Estimates, from a fitted model

# ML-estimated bulk modulus [GPa]; ML-estimated Debye θ [kelvins]
Zn(BH₄)₂: 12.9 295
Cu₉.₅₄₂Pd₀.₄₄₂Sn₂.₇₁₆Si₀.₃: 119 305
Na(FeO3)4: 38.2 337
NiInCl₃: 20.7 177
IrTi2: 188 329
Ni₂Mo₃P: 287 486
R-3m MgEuO2: 121 465
BaTiFe₂S₅: 56 305
ZrC₀.₈₉₃Ge₀.₀₄₇: 210 680
Y₂Ge₄N₆C (#14): 111 469
Si₂N₃: 260 1020
GeCl₂: 19.2 184
Sr₃CdMoO₆: 116 379
Gd₂Sn₂S₇: 72 286
Br0.25Cl2.75MnRb: 23.5 205
Ti₂GeN: 194 525